compound; symmetry; theory; result
orthorhombic AgGa2LiSeTe3; Cmcm; ML-hybrid DFT (HSE06); electronic permittivity 7.2
BaLaCuO2S; Cmcm; ML-r2SCAN and r2SCAN+rVV10; electronic permittivity 5.2
AgTi6Ta3O20; C2; ML-hybrid DFT (HSE06); electronic permittivity 5.0
orthorhombic Cl2O6Zn; Fdd2; ML-DFT (r2SCAN); electronic permittivity by r2SCAN 2.7
tetragonal NaO3RbZn2; P4_2/mnm; ML-DFT (r2SCAN); electronic permittivity 3.5
trigonal Al2Ge2O8Sr; P-3; ML-DFT (r2SCAN); electronic permittivity 2.6
monoclinic AgBaO5Pu; C2/c; ML-hybrid DFT (HSE06); electronic permittivity 4.7
triclinic KMnO9Y3Zr; P-1; ML-r2SCAN0; electronic permittivity 3.8